Estimates for ideal, clean interfaces

Formula & Functional & Remark & Interfacial work of separation [J m-2] \\
\hline
orthorhombic Hf3AlN (021) with a trigonal Co2AlSi2 (0001) overlayer & ML-predicted r2SCAN+rVV10 & - & 3.8 \\
tetragonal MgSiAs2 (001) with a hexagonal Cr2AlC (0001) overlayer & ML-predicted r2SCAN+rVV10 & this method failed a lab check: work of separation & 3.2 \\
Pm-3m TmAu(110) on Fm-3m BaO(100) & ML-predicted r2SCAN+rVV10 & this method failed a lab check: work of separation & 1 \\
wurtzite-derived Zn2PN3 (100) with a rhombohedral RbLuSe2 (10-14) overlayer & ML-predicted r2SCAN+rVV10 & - & 0.8 \\
cubic RuSi (100) with a hexagonal Pr (0001) overlayer & ML-predicted r2SCAN+rVV10 & this method failed a lab check: work of separation & 3.5 \\
tetragonal SrMoO4 (001) with an orthorhombic Cr3C2 (001) overlayer & ML-predicted r2SCAN+rVV10 & this method failed a lab check: work of separation & 2 \\
Pt3Sn(111) on BaO-ended BaSnO3(001) (cubic perovskite structure) & ML-predicted r2SCAN+rVV10 & this method failed a lab check: a work of adhesion's change between two substrates & 0.8 \\
Fm-3m ThP(100) on P63/mmc Ti2InN(10-10) & ML-predicted r2SCAN+rVV10 & - & 1.3 \\
F-43m SiGe(110) on Fm-3m SnTe(110) & ML-predicted r2SCAN+rVV10 & - & 1 \\
α-Li2O (111) with a tetragonal Bi2OS2 (001) overlayer & ML-predicted r2SCAN+rVV10 & - & 0.3 \\
cubic YIr2 (111) with a D8m W5Si3 (101) overlayer & ML-predicted r2SCAN+rVV10 & - & 4.6 \\
I4/mmm Ba3In2O6(001) on R-3m Ba3V2O8(0001) & ML-predicted r2SCAN+rVV10 & - & 0.6 \\
cubic Ge (111) with a trigonal AgScSe2 (0001) overlayer & ML-predicted r2SCAN+rVV10 & - & 1 \\
PuBr3-type DyCl3 (010) with a hexagonal YCu5 (0001) overlayer & ML-predicted r2SCAN+rVV10 & this method failed a lab check: work of separation & 0.9 \\
tetragonal InGaP2 (100) [zincblende (110)] with a rhombohedral PdCoO2 (01-12) overlayer & ML-predicted r2SCAN+rVV10 & this method failed a lab check: work of separation & 1.2 \\
InSe (0001) [P63/mmc] with a monoclinic Hf2Te (001) overlayer & ML-predicted r2SCAN+rVV10 & this method failed a lab check: work of separation & 0.5 \\